A fitted model's guesses for materials that may not exist (not calculations)

ML-r2SCAN+rVV10 run on hexagonal InGaO3(11-20)/rhombohedral RbLaO2(0001) stack, coincidence cell 3 (remark: this method failed a lab check) finished: work of separation = 0.48 J/m²
ML-r2SCAN+rVV10 and HSE06 run on AgC2Te2O6F6 in P-1 finished: static dielectric constant = 8.4